Estimated by a model fitted to DFT

surrogate DFT-HSE06 predicts that a Ga–B defect pair (Ga_Zr–B_Zr) in monoclinic ZrO2 has a binding energy (positive if they attract) (B_Zr(-1) + Ga_Zr(-1) → B_Zr–Ga_Zr(-2)) of 0.3 eV.
ML-DFT-HSE06 predicts that a Zn–Zr defect pair (Zn_i–Zr_Zn) in ZnO has a binding energy (positive if they attract) (Zr_Zn(+2) + Zn_i(+2) → Zr_Zn–Zn_i(+4)) of -1.74 eV.